Surrogate-model predictions

Ag(100)/NiMnSb(111) junction
functional: ML-predicted r2SCAN+rVV10
W_sep: 2.3 J/m²

SrO-terminated SrTiO₃(001) covered by Sr(001)
functional: ML-predicted r2SCAN+rVV10
remark: this method failed a lab check: a work of adhesion's change between two substrates
W_sep: 0.5 J/m²

Ta₂N(0001)/TiIr₃(100) junction
functional: ML-predicted r2SCAN+rVV10
W_sep: 7.2 J/m²

RbAlF₄(100)/Cu₃PSe₄(110) junction
functional: ML-predicted r2SCAN+rVV10
W_sep: 0.3 J/m²

I4/mcm Hf2Ge(101) on R-3m MgCN2(01-12)
functional: ML-predicted r2SCAN+rVV10
remark: this method failed a lab check: work of separation
W_sep: 1.1 J/m²

Pb(100)/SrCl₂(111) junction
functional: ML-predicted r2SCAN+rVV10
remark: this method failed a lab check: work of separation
W_sep: 0.2 J/m²

NiSi₂(110)/NaI(110) junction
functional: ML-predicted r2SCAN+rVV10
remark: this method failed a lab check: work of separation
W_sep: 0.3 J/m²

NbTe₄(100)/V₅Si₃(100) junction
functional: ML-predicted r2SCAN+rVV10
W_sep: 2.7 J/m²

C-terminated WC(0001) covered by Pt(111)
functional: ML-predicted r2SCAN+rVV10
remark: this method has passed no lab check, and failed one on pairs that react
W_sep: 4.7 J/m²

Ti₅Si₃(101̄0)/Pd₃S(001) junction
functional: ML-predicted r2SCAN+rVV10
W_sep: 4.5 J/m²

YRh₂(110)/HfB₂(101̄1) junction
functional: ML-predicted r2SCAN+rVV10
W_sep: 4.1 J/m²

B-terminated YB₂(0001) covered by W(110)
functional: ML-predicted r2SCAN+rVV10
remark: this method has passed no lab check, and failed one on pairs that react
W_sep: 6.5 J/m²

I4/mcm Fe2B(211) on Pm-3n Nb3Au(100)
functional: ML-predicted r2SCAN+rVV10
W_sep: 4 J/m²

Fd-3m ZrW2(110) on R-3m LiRhO2(0001)
functional: ML-predicted r2SCAN+rVV10
remark: this method failed a lab check: work of separation
W_sep: 1.9 J/m²

Fe₃Al₂Si₄(021)/IrO₂(110) junction
functional: ML-predicted r2SCAN+rVV10
W_sep: 3.5 J/m²

PtCoO₂(112̄0)/MgO(100) junction
functional: ML-predicted r2SCAN+rVV10
remark: this method failed a lab check: work of separation
W_sep: 1.1 J/m²

tetragonal MoO₂(101)/Y₃Ge₄(001) junction
functional: ML-predicted r2SCAN+rVV10
W_sep: 2.3 J/m²

Pd₃B(001)/Hf₃Ge(100) junction
functional: ML-predicted r2SCAN+rVV10
W_sep: 4.2 J/m²

ScSb(100)/Ca₄As₂O(001) junction
functional: ML-predicted r2SCAN+rVV10
remark: this method failed a lab check: work of separation
W_sep: 0.5 J/m²

PdCoO₂(0001)/ZnO₂H₂(010) junction
functional: ML-predicted r2SCAN+rVV10
remark: this method failed a lab check: work of separation
W_sep: 2 J/m²

Ta₂Se(001)/Mo(100) junction
functional: ML-predicted r2SCAN+rVV10
W_sep: 2 J/m²

Ag(110)/B₆As(101̄1) junction
functional: ML-predicted r2SCAN+rVV10
remark: this method failed a lab check: work of separation
W_sep: 1.7 J/m²

LaMg(100)/YPd₃(110) junction
functional: ML-predicted r2SCAN+rVV10
W_sep: 3.5 J/m²

NbIr₃(110)/LuIr₂(100) junction
functional: ML-predicted r2SCAN+rVV10
W_sep: 4.7 J/m²

TiSi₂(001) (Fddd)/Nb(111) junction
functional: ML-predicted r2SCAN+rVV10
W_sep: 4.2 J/m²

Pnma GeSe(100) on Pnma BiCuS2(001)
functional: ML-predicted r2SCAN+rVV10
W_sep: 0.4 J/m²

Si₂N₂O(100)/BiNbO₄(010) junction
functional: ML-predicted r2SCAN+rVV10
W_sep: 2 J/m²

MoB₂(101̄4) covered by Ag(111)
functional: ML-predicted r2SCAN+rVV10
remark: this method has passed no lab check, and failed one on pairs that react
W_sep: 2.3 J/m²

FeCo(110)/BaMoO₄(001) junction
functional: ML-predicted r2SCAN+rVV10
remark: this method failed a lab check: work of separation
W_sep: 1.2 J/m²

V(100)/WP₂(010) junction
functional: ML-predicted r2SCAN+rVV10
W_sep: 4.4 J/m²

La₂BiO₂(103)/TiAl₃(001) junction
functional: ML-predicted r2SCAN+rVV10
W_sep: 1.8 J/m²

NdAlO₃(112̄0)/Sr₂B₂O₅(101) junction
functional: ML-predicted r2SCAN+rVV10
W_sep: 1 J/m²